Estimates, from a fitted model

Columns: ML-estimated atomic volume Ω [Å³ per atom]; ML-estimated formation enthalpy [eV/at.]
LiUInSe5 (lithium uranium indium selenide) (P2_1/c, no. 14): 26 -1.10
Zr0.02U0.98SeO5: 15.3 -2.27
AmAs: 26 -1.46
UV2Pb2O10 (uranium vanadium lead oxide): 14.8 -2.37
In2ThO6 (indium thorium oxide): 13.2 -2.58
U2Ag2GeO8F2: 14.4 -2.46
PuCo4P12 (plutonium cobalt phosphide): 14.1 -0.61
U3P4N6O10 (Cmce, no. 64): 14.7 -2.20
Ba2NpCuO6 (barium neptunium copper oxide): 14.5 -2.78
K0.6Ag0.4ThNaS3: 25 -1.76
K3Am2Ta6Cr3O24: 12.5 -2.98
AcK2MgCl7 (actinium potassium magnesium chloride): 28 -2.50
NpPd2Sb2 (neptunium palladium antimonide): 21 -0.71
NpTeCl5NF5: 23 -1.67
Cs6U6V12O55 (cesium uranium vanadium oxide): 17.2 -2.71
Cu2PuCl5 (copper plutonium chloride): 23 -1.59